A fitted model's guesses for possibly hypothetical materials:

When the junction between InGaAs (In content 18.75%) and InGaAs (In content 62.5%), coherently strained to (001)-oriented AlAs0.75Sb0.25 is calculated with ML-HSE06 + SOC (remark: this method failed a lab check), the hole barrier from the first layer into the second is -0.06 eV.

We ran ML-HSE06 + SOC on the junction between In0.1875Ga0.8125As0.1875Sb0.8125 and In0.5625Al0.3125Ga0.125As, coherently strained to (001)-oriented InP (remark: this method failed a lab check) and found that its hole barrier from the first layer into the second is 0.94 eV.

When In0.6875Ga0.3125As/In0.25Al0.6875Ga0.0625As on GaAs(001) is calculated with ML-HSE06 + SOC (remark: this method failed a lab check), the hole barrier from the first layer into the second is 0.51 eV.

When the junction between In0.6875Al0.3125As0.875P0.125 and In0.125Al0.875As0.8125Sb0.1875, coherently strained to (110)-oriented InP is calculated with ML-HSE06 + SOC (remark: this method failed a lab check), the hole barrier from the first layer into the second is 0.02 eV.

When In0.8125Al0.1875As0.875P0.125/In0.375Al0.25Ga0.375As on In0.8125Ga0.1875P(001) is calculated with ML-HSE06 + SOC (remark: this method failed a lab check), the hole barrier from the first layer into the second is 0.11 eV.

When the junction between In0.5Al0.5As0.9375Sb0.0625 and GaAsSb (Sb content 50%), coherently strained to (001)-oriented Cd0.125Mg0.875Se0.5Te0.5 is calculated with ML-HSE06 + SOC (remark: this method failed a lab check), the hole barrier from the first layer into the second is -0.52 eV.

We ran ML-HSE06 + SOC on the junction between InGaAs (In content 81.25%) and In0.0625Al0.5Ga0.4375As, coherently strained to (001)-oriented InP (remark: this method failed a lab check) and found that its hole barrier from the first layer into the second is 0.20 eV.

We ran ML-HSE06 + SOC on the junction between InGaAs (In content 87.5%) and In0.3125Al0.6875As0.625Sb0.375, coherently strained to (001)-oriented GaAs (remark: this method failed a lab check) and found that its hole barrier from the first layer into the second is -0.10 eV.